ML estimates for possibly hypothetical materials:

ML-HSE06 + SOC run on ZnS0.875Te0.125/GaAs0.5P0.5 on GaAs(001) (remark: this method failed a lab check) finished: hole barrier from the first layer into the second = -0.72 eV
ML-HSE06 + SOC run on In₀.₁₈₇₅Al₀.₈₁₂₅As₀.₁₂₅Sb₀.₈₇₅–InₓAl₁₋ₓSb (x = 0.0625) heterointerface on a (001) InAs substrate (remark: this method failed a lab check) finished: hole barrier from the first layer into the second = 0.00 eV
ML-HSE06 + SOC run on AlAs0.9375P0.0625/AlAs on GaAs(001) (remark: this method failed a lab check) finished: hole barrier from the first layer into the second = -0.03 eV
ML-HSE06 + SOC run on MgSe₁₋ₓTeₓ (x = 0.25)–Hg₀.₀₆₂₅Zn₀.₈₁₂₅Mg₀.₁₂₅Te heterointerface on a (001) CdTe substrate (remark: this method failed a lab check) finished: hole barrier from the first layer into the second = -0.98 eV
ML-HSE06 + SOC run on AlP–Al₀.₁₂₅Ga₀.₈₇₅As₀.₉₃₇₅Sb₀.₀₆₂₅ heterointerface on a (001) ZnSe substrate (remark: this method failed a lab check) finished: hole barrier from the first layer into the second = -1.01 eV
ML-HSE06 + SOC run on MgS0.4375Se0.5625/Hg0.6875Mg0.3125Se on Zn0.1875Cd0.8125Se(001) (remark: this method failed a lab check) finished: hole barrier from the first layer into the second = -1.03 eV
ML-HSE06 + SOC run on In0.625Al0.375As/AlAs0.625Sb0.375 on InP(001) (remark: this method failed a lab check) finished: hole barrier from the first layer into the second = -0.10 eV
ML-HSE06 + SOC run on In₀.₃₇₅Ga₀.₆₂₅As₀.₈₁₂₅Sb₀.₁₈₇₅–InₓAl₁₋ₓP (x = 0.875) heterointerface on a (001) InP substrate (remark: this method failed a lab check) finished: hole barrier from the first layer into the second = 0.69 eV
ML-HSE06 + SOC run on In₀.₆₂₅Al₀.₃₇₅As₀.₃₁₂₅P₀.₆₈₇₅–HgₓZn₁₋ₓS (x = 0.5) heterointerface on a (001) GaAs substrate (remark: this method failed a lab check) finished: hole barrier from the first layer into the second = 0.63 eV
ML-HSE06 + SOC run on In0.1875Al0.125Ga0.6875Sb/GaAs on AlAs0.9375Sb0.0625(001) (remark: this method failed a lab check) finished: hole barrier from the first layer into the second = 1.08 eV
ML-HSE06 + SOC run on In₀.₂₅Ga₀.₇₅As₀.₀₆₂₅P₀.₉₃₇₅–AlₓGa₁₋ₓAs (x = 0.9375) heterointerface on a (110) AlP substrate (remark: this method failed a lab check) finished: hole barrier from the first layer into the second = 0.02 eV
ML-HSE06 + SOC run on ZnO–AlₓGa₁₋ₓN (x = 0.875) heterointerface on a (0001) ZnO substrate (remark: this method failed a lab check) finished: hole barrier from the first layer into the second = 0.42 eV
ML-HSE06 + SOC run on ZnSe–In₀.₆₂₅Al₀.₃₁₂₅Ga₀.₀₆₂₅As₀.₁₈₇₅P₀.₈₁₂₅ heterointerface on a (001) Hg₀.₁₈₇₅Mg₀.₈₁₂₅S substrate (remark: this method failed a lab check) finished: hole barrier from the first layer into the second = -0.44 eV
ML-HSE06 + SOC run on Ge₁₋ₓSnₓ (x = 0.125)–Si₀.₈₇₅Ge₀.₀₆₂₅Sn₀.₀₆₂₅ heterointerface on a (001) Si₀.₅Ge₀.₅ substrate (remark: this method failed a lab check) finished: hole barrier from the first layer into the second = 0.94 eV
ML-HSE06 + SOC run on InₓAl₁₋ₓAs (x = 0.75)–GaAs₁₋ₓSbₓ (x = 0.8125) heterointerface on a (001) InAs substrate (remark: this method failed a lab check) finished: hole barrier from the first layer into the second = -0.60 eV
ML-HSE06 + SOC run on AlₓGa₁₋ₓAs (x = 0.875)–InₓGa₁₋ₓP (x = 0.125) heterointerface on a (001) GaAs substrate (remark: this method failed a lab check) finished: hole barrier from the first layer into the second = -0.17 eV
ML-HSE06 + SOC run on Si₀.₅₃₁₂₅Ge₀.₄₀₆₂₅Sn₀.₀₆₂₅–Si heterointerface on a (001) Si₀.₇₅Ge₀.₂₅ substrate (remark: this method failed a lab check) finished: hole barrier from the first layer into the second = 0.52 eV
ML-HSE06 + SOC run on AlₓGa₁₋ₓN (x = 0.4375)–InₓAl₁₋ₓN (x = 0.125) heterointerface on a (0001) In₀.₂₅Ga₀.₇₅N substrate (remark: this method failed a lab check) finished: hole barrier from the first layer into the second = 0.19 eV
ML-HSE06 + SOC run on AlAs0.875P0.125/CdTe on GaAs(001) (remark: this method failed a lab check) finished: hole barrier from the first layer into the second = -1.06 eV
ML-HSE06 + SOC run on Al₀.₂₅Ga₀.₇₅As₀.₆₂₅P₀.₃₇₅–InₓGa₁₋ₓAs (x = 0.8125) heterointerface on a (110) GaSb substrate (remark: this method failed a lab check) finished: hole barrier from the first layer into the second = 0.07 eV
ML-HSE06 + SOC run on AlₓGa₁₋ₓSb (x = 0.5)–In₀.₆₈₇₅Al₀.₂₅Ga₀.₀₆₂₅P₀.₃₇₅Sb₀.₆₂₅ heterointerface on a (001) InAs substrate (remark: this method failed a lab check) finished: hole barrier from the first layer into the second = 0.11 eV
ML-HSE06 + SOC run on In₀.₀₆₂₅Ga₀.₉₃₇₅As₀.₈₇₅Sb₀.₁₂₅–GaAs₁₋ₓPₓ (x = 0.3125) heterointerface on a (001) GaAs₀.₈₇₅P₀.₁₂₅ substrate (remark: this method failed a lab check) finished: hole barrier from the first layer into the second = 0.39 eV
ML-HSE06 + SOC run on InₓGa₁₋ₓAs (x = 0.75)–In₀.₉₃₇₅Ga₀.₀₆₂₅As₀.₂₅P₀.₇₅ heterointerface on a (001) InP substrate (remark: this method failed a lab check) finished: hole barrier from the first layer into the second = 0.36 eV
ML-HSE06 + SOC run on Hg₀.₅Zn₀.₅S₀.₃₇₅Se₀.₆₂₅–GaAs₁₋ₓSbₓ (x = 0.75) heterointerface on a (001) AlAs substrate (remark: this method failed a lab check) finished: hole barrier from the first layer into the second = -1.33 eV
ML-HSE06 + SOC run on In₀.₂₅Al₀.₂₅Ga₀.₅As₀.₇₅P₀.₂₅–GaAs₁₋ₓPₓ (x = 0.0625) heterointerface on a (001) GaAs substrate (remark: this method failed a lab check) finished: hole barrier from the first layer into the second = -0.16 eV
ML-HSE06 + SOC run on InₓAl₁₋ₓP (x = 0.25)–InₓGa₁₋ₓAs (x = 0.8125) heterointerface on a (001) Al₀.₈₁₂₅Ga₀.₁₈₇₅Sb substrate (remark: this method failed a lab check) finished: hole barrier from the first layer into the second = -0.35 eV
ML-HSE06 + SOC run on AlAs0.125P0.875/In0.375Al0.25Ga0.375As on In0.25Al0.75As(001) (remark: this method failed a lab check) finished: hole barrier from the first layer into the second = -0.60 eV
ML-HSE06 + SOC run on GaAs₁₋ₓSbₓ (x = 0.625)–In₀.₄₃₇₅Al₀.₄₃₇₅Ga₀.₁₂₅As₀.₈₁₂₅Sb₀.₁₈₇₅ heterointerface on a (001) In₀.₅Al₀.₅As substrate (remark: this method failed a lab check) finished: hole barrier from the first layer into the second = 0.51 eV
ML-HSE06 + SOC run on GaAs–AlAs₁₋ₓPₓ (x = 0.625) heterointerface on a (001) Si substrate (remark: this method failed a lab check) finished: hole barrier from the first layer into the second = 0.96 eV
ML-HSE06 + SOC run on In0.8125Ga0.1875As0.75Sb0.25/CdS0.5625Se0.4375 on InP(001) (remark: this method failed a lab check) finished: hole barrier from the first layer into the second = 1.45 eV
ML-HSE06 + SOC run on Al₀.₀₆₂₅Ga₀.₉₃₇₅As₀.₂₅P₀.₇₅–AlₓGa₁₋ₓP (x = 0.6875) heterointerface on a (001) GaAs substrate (remark: this method failed a lab check) finished: hole barrier from the first layer into the second = 0.47 eV
ML-HSE06 + SOC run on In₀.₃₁₂₅Al₀.₆₈₇₅As₀.₆₈₇₅Sb₀.₃₁₂₅–Al₀.₁₂₅Ga₀.₈₇₅As₀.₈₁₂₅P₀.₁₈₇₅ heterointerface on a (001) InP substrate (remark: this method failed a lab check) finished: hole barrier from the first layer into the second = -0.01 eV